# Neural-network predictions for known or invented materials

ML-RPBE run on Cu3S4(311) slab (#227) finished: surface energy per unit area = 0.24 J/m^2
ML-r2SCAN+rVV10 with HSE06 band edges run on P-4m2 InGaAs2(001) [zincblende (100)] on R-3m LaCuO2(01-12) finished: valence-band edge of InGaAs2 above that of LaCuO2 = 2.00 eV
ML-r2SCAN with HSE06 band edges run on LaPt2/ZnSe(001) interface (remark: this method failed a lab check) finished: electron Schottky barrier = 0.60 eV
ML-r2SCAN run on Cu8Si3NiGeRh3 (#139) (remark: without LO-TO splitting) finished: highest-frequency Γ mode without LO–TO splitting = 344 cm-1